Machine-learning estimates, not calculations

Calculations on the N_Ge–Pd_Si complex in zinc-blende SiGe (an ordered alloy) with estimated HSE06 yield a complex binding energy for (N_Ge–Pd_Si)⁰ formed from N_Ge⁰ + Pd_Si⁰ (positive if bound) of 1.2 eV.
With ML-HSE06, we obtain for the F_P–P_In complex in InP a complex binding energy for (F_P–P_In)⁺² formed from F_P⁺¹ + P_In⁺¹ (positive if bound) of 1.7 eV.
Calculations on P_i migration in SiC (#216) (3C, charge state -1) with ML-HSE06 yield a migration barrier of 1.63 eV.
With ML-estimated HSE06, we obtain for Be on Si's site next to Re on Si's site in beta-Si3N4 (P63/m) a complex binding energy for (Be_Si–Re_Si)⁻² formed from Be_Si⁻² + Re_Si⁰ (positive if bound) of 0.3 eV.